Q: What does ML-r²SCAN give for a (210)-oriented Al1 Au1 Be2 Cu1 Rh2 surface (P4/m)?
A: The γ_surf is 1.97 J/m^2.

Task: estimate the ML-r²SCAN result for a (210)-oriented Al4 Ba3 Pb13 surface (Pm-3n).
Answer: γ_surf 0.42 J/m^2

Q: What does ML-r2SCAN+rVV10 give for a (10-14)-oriented O8 Pb1 Pt4 Rh3 surface (R-3m)?
A: The γ_surf is 1.34 J/m^2.

Q: What does ML-r²SCAN give for a (100)-oriented In1 Ir4 La1 surface (F-43m)?
A: The γ_surf is 1.63 J/m^2.

Task: estimate the ML-r²SCAN result for a (10-16)-oriented Ca2 Ga1 Sn3 surface (P6_3/mmc).
Answer: γ_surf 0.61 J/m^2

Q: What does ML-r2SCAN+rVV10 give for a (110)-oriented Cd1 Ho1 Rb1 Te3 surface (Cmcm)?
A: The γ_surf is 0.44 J/m^2.

Q: What does ML-r²SCAN give for the (101) surface of K2GaAlO4 (Pbca)?
A: The γ_surf is 0.99 J/m^2.

Task: estimate the ML-r²SCAN result for a (001)-oriented Pd1 Sb3 Ti2 surface (P-4m2).
Answer: γ_surf 0.74 J/m^2

Q: What does ML-r²SCAN give for a (10-10)-oriented C2 Mg1 O6 Pb1 surface (R-3)?
A: The γ_surf is 0.60 J/m^2.

Q: What does ML-r²SCAN give for a (10-1)-oriented La1 Mg1 O6 Sr1 Ta1 surface (Pc)?
A: The γ_surf is 1.44 J/m^2.

Task: estimate the ML-r²SCAN result for a (101)-oriented Ce1 In2 surface (Imma).
Answer: γ_surf 0.85 J/m^2

Q: What does ML-GGA-PBEsol give for a (023)-oriented As3 P1 surface (Cmcm)?
A: The γ_surf is 0.24 J/m^2.

Q: What does ML-GGA-PBEsol give for a (100)-oriented Pb1 Pu3 surface (Pm-3m)?
A: The γ_surf is 1.14 J/m^2.

Task: estimate the ML-r²SCAN result for the (100) surface of TaNi4Pd (F-43m).
Answer: γ_surf 2.62 J/m^2

Q: What does ML-r²SCAN give for a (01-15)-oriented Er2 Fe3 Ir1 surface (R-3m)?
A: The γ_surf is 1.93 J/m^2.

Task: estimate the ML-r²SCAN result for a (11-20)-oriented Ba9 O2 Sn3 surface (P-3m1).
Answer: γ_surf 0.45 J/m^2